Estimated by a model fitted to DFT

rock salt-structured NbN(001) covered by TiN(001) by surrogate r2SCAN+rVV10 (remark: this method has passed no lab check, and failed one on pairs that react) -> work of separation 1.18 J/m2
hexagonal ZrNi₃(0001)/L12 VRh₃(100) junction by surrogate r2SCAN+rVV10 -> work of separation 4.68 J/m2
fcc Cu(111)/fcc Pt(100) junction by surrogate r2SCAN+rVV10 -> work of separation 4.15 J/m2
rhombohedral Ga₂O₃(10-11)/monoclinic TiS₃(10-1) junction by surrogate r2SCAN+rVV10 -> work of separation 0.64 J/m2
anti-ThCr2Si2-type Gd₂BiO₂(101)/orthorhombic Ca₂Si(001) junction by surrogate r2SCAN+rVV10 (remark: this method failed a lab check: work of separation) -> work of separation 1.16 J/m2
I41/amd Sn(100) on Pn-3m Cu2O(110) by surrogate r2SCAN+rVV10 (remark: this method failed a lab check: work of separation) -> work of separation 1.58 J/m2
hexagonal C(0001)/WC-type ZrTe(10-10) junction by surrogate r2SCAN+rVV10 -> work of separation 0.33 J/m2
orthorhombic YSi(111)/orthorhombic Ta₅B₆(010) junction by surrogate r2SCAN+rVV10 -> work of separation 3.39 J/m2
tetragonal Nb₃B₂(110)/bcc Na(110) junction by surrogate r2SCAN+rVV10 -> work of separation 1.55 J/m2
hexagonal MoC(11-20)/tetragonal BaNb₄O₆(001) junction by surrogate r2SCAN+rVV10 -> work of separation 1.94 J/m2
fcc Cu(110)/pyrochlore Lu₂Sn₂O₇(110) junction by surrogate r2SCAN+rVV10 (remark: this method failed a lab check: work of separation) -> work of separation 1.46 J/m2
cubic FeRh(110)/cubic SrSe(100) junction by surrogate r2SCAN+rVV10 (remark: this method failed a lab check: work of separation) -> work of separation 1.41 J/m2
Cmcm ScGe(001) on Pm-3m SrMg(111) by surrogate r2SCAN+rVV10 -> work of separation 1.62 J/m2
N-terminated δ-MoN-structured MoN(11−20) covered by Rh(111) by surrogate r2SCAN+rVV10 (remark: this method has passed no lab check, and failed one on pairs that react) -> work of separation 2.83 J/m2
hexagonal Zr(10-11)/fcc Cu(111) junction by surrogate r2SCAN+rVV10 -> work of separation 3.55 J/m2
Fm-3m SrS(100) on P-43m Cu3TaTe4(100) by surrogate r2SCAN+rVV10 -> work of separation 0.69 J/m2
hcp Tl(10-11)/tetragonal Ca₄As₂O(101) junction by surrogate r2SCAN+rVV10 (remark: this method failed a lab check: work of separation) -> work of separation 0.83 J/m2
CrB-structured YSi(010) covered by Be(0001) by surrogate r2SCAN+rVV10 (remark: this method has passed no lab check, and failed one on pairs that react) -> work of separation 2.22 J/m2
cubic Ti₂C(111)/anti-Ruddlesden-Popper Ca₄P₂O(001) junction by surrogate r2SCAN+rVV10 (remark: this method failed a lab check: work of separation) -> work of separation 1.47 J/m2
tetragonal SrMoO₄(101)/orthorhombic InGaN₂(010) [wurtzite (10-10)] junction by surrogate r2SCAN+rVV10 -> work of separation 0.88 J/m2
F-43m CuI(110) on Pnma SnSe(100) by surrogate r2SCAN+rVV10 -> work of separation 0.22 J/m2
I4/mmm In(001) on Pm-3m SrMg(100) by surrogate r2SCAN+rVV10 -> work of separation 1.54 J/m2
I41/a CaZnF4(001) on R-3m Bi2Te3(0001) by surrogate r2SCAN+rVV10 -> work of separation 0.28 J/m2
B-terminated aluminium diboride-structured ZrB₂(0001) covered by Au(111) by surrogate r2SCAN+rVV10 (remark: this method has passed no lab check, and failed one on pairs that react) -> work of separation 2.75 J/m2
rutile-structured RuO₂(101) covered by Pb(001) by surrogate r2SCAN+rVV10 (remark: this method has passed no lab check, and failed one on pairs that react) -> work of separation 1.24 J/m2
hexagonal Re(10-10)/orthorhombic CaCl₂(100) junction by surrogate r2SCAN+rVV10 (remark: this method failed a lab check: work of separation) -> work of separation 0.68 J/m2
pyrite-type PdAs₂(111)/trigonal Ag₂BaS₂(0001) junction by surrogate r2SCAN+rVV10 (remark: this method failed a lab check: work of separation) -> work of separation 1.19 J/m2
Fm-3m VN(100) on Pbcn Rh2S3(100) by surrogate r2SCAN+rVV10 (remark: this method failed a lab check: work of separation) -> work of separation 1.03 J/m2
Sr(111) on LaAlO3(10−10) (rhombohedral perovskite structure) by surrogate r2SCAN+rVV10 (remark: this method failed a lab check: a work of adhesion's change between two substrates) -> work of separation 0.94 J/m2
η′-Cu₆Sn₅(110)/tetragonal MnPd(001) junction by surrogate r2SCAN+rVV10 -> work of separation 2.78 J/m2
trigonal Ag₂F(10-10)/α-Al(110) junction by surrogate r2SCAN+rVV10 -> work of separation 2.38 J/m2
orthorhombic AlGaN₂(010) [wurtzite (10-10)]/6H SiC(10-10) junction by surrogate r2SCAN+rVV10 -> work of separation 4.54 J/m2